Crystal, Symmetry, Case, Method, Result
UReO6, P21, -, ML-r2SCAN+rVV10, saturation magnetisation μ_0M_s 0.006 T
Bi3BS6, #15, T = 300 K, ML-r2SCAN+rVV10, median relaxation time of heat-carrying phonons 4.7 ps
Ca2Cr3Ag2F17, #19, -, ML-r2SCAN+U shifted to the HSE06 gap, refractive index at a wavelength of 589 nm 1.51
FeAuF6(100), #225, -, ML-r²SCAN, "predicted Eg,surf 0.99 eV"